Machine-learning estimates, not calculations

Formula	Space group	Case	Functional	Remark	Result
wurtzite AlN	P63mc	complex of Cd substituting for Al and C on the N sublattice at nearest-neighbour separation	ML-estimated HSE06	shallow levels aren't counted	energy of the +3/+2 transition below the conduction band bottom 4.76 eV
α-quartz SiO2	-	Y occupying one Si site in the first coordination shell of Ga substituting for Si	ML-HSE06	-	binding energy (positive if they attract) (Ga_Si(-1) + Y_Si(0) → Ga_Si–Y_Si(-1)) 0.61 eV